Estimates, from a fitted model

C4W exhibits an ML-estimated bulk modulus of 350 GPa.
F9Mg2Ta exhibits an ML-estimated fundamental band gap of 8.27 eV.
GeNb exhibits an ML-estimated bulk modulus of 190 GPa.
Bi2CuS4 exhibits an ML-estimated static permittivity of 41.
Ba3Bi6As4Ir2Pd6 exhibits an ML-estimated Debye θ of 130 kelvin.
MgSb2SrZn exhibits an ML-estimated fundamental band gap of 0.28 eV.
LiNaO exhibits an ML-estimated bulk modulus of 61 GPa.
BrMn2N3Sr3 exhibits an ML-estimated bulk modulus of 62 GPa.
Zr0.6Ta1.4N3.03O0.12 exhibits an ML-estimated static permittivity of 67.
Sb5Tl exhibits an ML-estimated bulk modulus of 28.3 GPa.
LiCoBi6As3O18 exhibits an ML-estimated fundamental band gap of 2.37 eV.
K0.96Rb0.04F exhibits an ML-estimated high-frequency permittivity of 2.01.